Estimates for ideal, clean interfaces

At the ML-estimated r2SCAN+rVV10 level, cubic ZrB12(110)/spinel MgSc2S4(110) (remark: this method failed a lab check: work of separation) shows a work per unit area to separate the interface into two free surfaces of 1.7 J/m².
At the ML-estimated r2SCAN+rVV10 level, C15 YNi2(110)/monoclinic ZnWO4(010) (remark: this method failed a lab check: work of separation) shows a work per unit area to separate the interface into two free surfaces of 1.9 J/m².
At the ML-estimated r2SCAN+rVV10 level, CsCl-type YbIn(110)/trigonal CuScS2(11-20) (remark: this method failed a lab check: work of separation) shows a work per unit area to separate the interface into two free surfaces of 1.5 J/m².
At the ML-estimated r2SCAN+rVV10 level, hexagonal YCu5(11-21)/cubic LaZn(111) shows a work per unit area to separate the interface into two free surfaces of 2.5 J/m².
According to ML-estimated r2SCAN+rVV10, tetragonal NiSi3P4(100)/scheelite-type CaZnF4(001) has a work per unit area to separate the interface into two free surfaces of 0.4 J/m².
At the ML-estimated r2SCAN+rVV10 level, TaN(10-10) [P-6m2]/cubic SnF3(110) (remark: this method failed a lab check: work of separation) shows a work per unit area to separate the interface into two free surfaces of 1.1 J/m².
At the ML-estimated r2SCAN+rVV10 level, Cmcm YGe(010) on P63/mmc BN(0001) (remark: this method failed a lab check: work of separation) shows a work per unit area to separate the interface into two free surfaces of 0.3 J/m².
According to ML-estimated r2SCAN+rVV10, hexagonal Nb2AlC(0001)/rhombohedral MoB2(10-14) has a work per unit area to separate the interface into two free surfaces of 5.1 J/m².
According to ML-estimated r2SCAN+rVV10, cubic CoSi(110)/tetragonal Ni3P(110) has a work per unit area to separate the interface into two free surfaces of 2.8 J/m².
At the ML-estimated r2SCAN+rVV10 level, hexagonal NbN(10-10)/monoclinic BiSe2(100) (remark: this method failed a lab check: work of separation) shows a work per unit area to separate the interface into two free surfaces of 0.5 J/m².
According to ML-estimated r2SCAN+rVV10, orthorhombic Cu2SnTe3(101)/trigonal PtSe2(0001) has a work per unit area to separate the interface into two free surfaces of 0.5 J/m².
At the ML-estimated r2SCAN+rVV10 level, fcc Al(100)/rock-salt TbAs(100) shows a work per unit area to separate the interface into two free surfaces of 1.4 J/m².
According to ML-estimated r2SCAN+rVV10, monoclinic ZrTe3(001)/cubic ScAl3(100) has a work per unit area to separate the interface into two free surfaces of 1.1 J/m².
According to ML-estimated r2SCAN+rVV10, Ag(001)/CaWO4(112) (remark: this method failed a lab check: a work of adhesion's change between two substrates) has a reversible work per unit area to separate the interface into two free surfaces of 0.6 J/m².
At the ML-estimated r2SCAN+rVV10 level, rhombohedral BaTiF6(10-10)/rock-salt KI(110) shows a work per unit area to separate the interface into two free surfaces of 0.4 J/m².
At the ML-estimated r2SCAN+rVV10 level, Fd-3m LaNi2(111) on Pm-3m FeNi3(111) shows a work per unit area to separate the interface into two free surfaces of 3.2 J/m².
At the ML-estimated r2SCAN+rVV10 level, P2/c MgWO4(010) on I4/mmm KrF2(101) shows a work per unit area to separate the interface into two free surfaces of 0.4 J/m².
At the ML-estimated r2SCAN+rVV10 level, cubic TbHg(110)/cubic ScAuSn(110) (remark: this method failed a lab check: work of separation) shows a work per unit area to separate the interface into two free surfaces of 2.2 J/m².
According to ML-estimated r2SCAN+rVV10, L12 ThRh3(110)/orthorhombic BaAg2(011) has a work per unit area to separate the interface into two free surfaces of 2.4 J/m².
At the ML-estimated r2SCAN+rVV10 level, Pm-3n V3Sn(100) on Ia-3 Sc2O3(100) (remark: this method failed a lab check: work of separation) shows a work per unit area to separate the interface into two free surfaces of 1.9 J/m².
According to ML-estimated r2SCAN+rVV10, P4/mmm TaRu(101) on R-3m CuGaO2(01-12) (remark: this method failed a lab check: work of separation) has a work per unit area to separate the interface into two free surfaces of 2.2 J/m².
According to ML-estimated r2SCAN+rVV10, CsCl-type ThTe(111)/cubic AcH2(111) has a work per unit area to separate the interface into two free surfaces of 1.1 J/m².
At the ML-estimated r2SCAN+rVV10 level, cubic Rb2Se(110)/tetragonal Pb2ZrTiO6(100) [perovskite (110)] shows a work per unit area to separate the interface into two free surfaces of 0.9 J/m².
According to ML-estimated r2SCAN+rVV10, cubic MgTe2(110)/orthorhombic BaMgF4(010) has a work per unit area to separate the interface into two free surfaces of 0.3 J/m².